Surrogate-model predictions

{"compound": "VIr3(100)/MgGeN2(010) junction", "method": "surrogate r²SCAN+rVV10", "remark": "this method failed a lab check: work of separation", "work of separation per unit area [J/m2]": 4}
{"compound": "Y3TaO7(110)/BeSe(111)A junction", "method": "surrogate r²SCAN+rVV10", "work of separation per unit area [J/m2]": 1.9}
{"compound": "Ir2Si(100)/NbTe2(20-1) junction", "method": "surrogate r²SCAN+rVV10", "work of separation per unit area [J/m2]": 1.8}
{"compound": "CaBr2(010)/InGaO3(0001) junction", "method": "surrogate r²SCAN+rVV10", "work of separation per unit area [J/m2]": 0.6}